Estimates, from a fitted model

For each compound: ML-estimated Young modulus [GPa]; ML-estimated heat of formation [eV/atom]; ML-estimated bulk modulus [GPa]; ML-estimated thermal conductivity [W/(m K)]
RbVN2 = 92 -0.83 73 6.9
CaGa4Se7 = 51 -1.02 40.0 0.90
Sc0.3Yb1.7Si2O7 = 191 -3.50 153 4.00
Nb0.5V0.5C = 483 -0.63 290 35.7
Ti0.16W0.84C = 593 -0.30 381 40.9
Zr10Ge7 = 204 -0.93 127 13.5
Pr0.3Dy2.7Al0.5SiS7 = 88 -1.87 73 1.00
Ni0.11Fe0.9792Mo0.87PS0.0408 = 308 -0.54 222 4.41
NaTbEuH2O2 (I4/mmm, no. 139) = 90 -2.05 60 2.85
Im-3 Ba0.42Ni4Sb8.17Sn3.83 = 110 -0.27 76 16.7
P63/mmc Ta0.33Fe0.45Si0.011Al0.209 = 279 -0.30 208 8.5
Al0.4Ga0.6 = 77 -0.04 67 75
PbBMo = 168 -0.09 122 15.8
Nd4Cu1.99Co0.01Cd0.97Si4 = 131 -0.70 83 7.5
Nb0.88Rh0.12 = 160 -0.14 197 26.6
Zr0.9Hf0.1C0.96 = 402 -1.07 224 28.5